Estimates, from a fitted model

# ML-estimated enthalpy of formation from the elements [eV atom⁻¹]; ML-estimated volume per atom [Å³]
UReO5 (uranium rhenium oxide): -2.5 14.0
intermetallic La4In23Th6: -0.49 27
Th3Zr6H4O20: -3.4 12.1
O4CaU: -3.4 13.3
K3NpO4 (potassium neptunium oxide) [Fmmm]: -2.5 17.8
K2RbPuCl6 (potassium rubidium plutonium chloride): -2.3 33
UIn9H2N3O25: -1.6 12.8
Rb2NaPuCl6: -2.3 31
U0.09Ti2.91O6 (uranium titanium oxide): -3.3 10.8
intermetallic Ga4U: -0.35 19.2
UMoS6 (uranium molybdenum sulfide): -1.0 23
Co0.774U0.086Te (cobalt uranium telluride): -0.31 21
U6In32S21 (uranium indium sulfide) [P31m]: -0.73 24
intermetallic Sr21UCr13Ag9: 0.05 33
PuC: -0.37 16.2
Th3C4 (thorium carbide): -0.51 17.3